{"formula": "Ca-Mg-Ni compound Ca₈Mg₂Ni", "sg": "C2/m", "xc": "ML-r²SCAN", "K_0 [GPa]": 21.8}
{"formula": "lanthanum phosphate (001) covered by osmium(0001)", "xc": "ML-r2SCAN+rVV10 with HSE06 band edges", "electron injection barrier [eV]": 3.53}
{"formula": "ErGa₃/gallium arsenide (001) Schottky contact", "xc": "ML-r2SCAN with HSE06 band edges", "remark": "this method failed a lab check; 4f levels left out", "electron injection barrier [eV]": 0.36}
{"formula": "amorphous SiO₂/HfO₂ interface modified by an oxide layer of 50 at.% Cs and 50 at.% W on a cation basis", "xc": "ML-r²SCAN", "remark": "a learned potential made the glass; this method failed a lab check; the HfO2 is largely crystalline", "V_t shift [V]": -1.230}
{"formula": "Gd₃Lu₄ScH₈O₈", "sg": "P4̄", "xc": "ML-r²SCAN", "hole effective mass [m0]": 1.80}
{"formula": "amorphous Pb42Sr29Si29 oxynitride with 31% N", "xc": "ML-r²SCAN", "remark": "a learned potential made the glass", "static dielectric constant": 15.5}
{"formula": "barium beryllium hydride (BaBeH₄)", "sg": "P4₂/nmc", "xc": "ML-HSE06", "estimated bandgap [eV]": 4.13}
{"formula": "Y-Rh-Cu compound YRh₈Cu₄", "sg": "I4/mmm", "case": "(213) facet", "xc": "ML-r²SCAN", "work function φ [eV]": 4.53}
{"formula": "MgTlAlGeAs₄", "sg": "I4̄", "xc": "ML-HSE06", "estimated bandgap [eV]": 1.11}
{"formula": "Ba2Mg5Mo5O22", "sg": "P-1", "xc": "ML-HSE06 with spin-orbit coupling where it matters, over all directions", "m_e* [m0]": 16.0}
{"formula": "potassium aluminum telluride (KAlTe₂)", "sg": "I4/mcm", "case": "(110) facet, from the bulk band edges", "xc": "ML-r2SCAN+rVV10", "ionization energy [eV]": 3.43}
{"formula": "N-terminated ditantalum nitride (112̄1) covered by strontium(111)", "xc": "ML-r2SCAN+rVV10", "remark": "this method failed a lab check", "reversible work per unit area to separate the interface into two free surfaces [J m-2]": 1.67}
{"formula": "ScIr/gallium nitride (0001̄) Schottky contact", "xc": "ML-r²SCAN", "γ_int [J m-2]": 1.39}
{"formula": "Sb₂O₅", "sg": "P2₁/c", "xc": "ML-r²SCAN", "shear elastic modulus [GPa]": 88}
{"formula": "barium bismuth gold oxide (Ba₂BiAu₄O₈)", "sg": "Cmmm", "xc": "ML-r²SCAN", "K_0 [GPa]": 94}
{"formula": "calcium iridium silicide (CaIr₃Si₂)", "sg": "P6/mmm", "xc": "ML-r²SCAN", "shear elastic modulus [GPa]": 113}
{"formula": "potassium iron plutonium hydride (K₂FePu₃H₁₂)", "sg": "C2/m", "xc": "ML-r²SCAN", "ΔE_f [eV per atom]": -0.40}
{"formula": "P63/mcm Hf5Si3(10-10) on R-3c Ga2O3(0001)", "xc": "ML-r2SCAN+rVV10", "remark": "this method failed a lab check", "work per unit area to separate the interface into two free surfaces [J m-2]": 3.14}
{"formula": "β-Ca", "case": "dilute solid solution of gallium", "xc": "ML-r²SCAN", "solution enthalpy referenced to the pure solute element [eV]": -0.30}
{"formula": "Al0.9375Ga0.0625As/In0.875Al0.125As0.6875P0.3125 on GaAs(001)", "xc": "ML-HSE06+SOC", "remark": "this method failed a lab check", "ΔE_c (second layer relative to the first layer) [eV]": -0.45}
{"formula": "potassium lithium ruthenium fluoride (KLiRuF₆)", "sg": "P312", "xc": "ML-r²SCAN", "m_e* [m0]": 39}
{"formula": "magnesium platinum silicide (MgPt₅Si)", "sg": "P4/mmm", "xc": "ML-r²SCAN", "estimated bandgap [eV]": 0.00}
{"formula": "Fr₂Cu₂Br₃F₃", "sg": "I4/mmm", "xc": "ML-HSE06", "estimated bandgap [eV]": 1.04}
{"formula": "crystalline VN on amorphous ZrO2 with 2 O/nm² between them", "xc": "ML-r²SCAN", "remark": "a learned potential made the glass; this method failed a lab check", "effective work function of the metal on the dielectric [eV]": 4.42}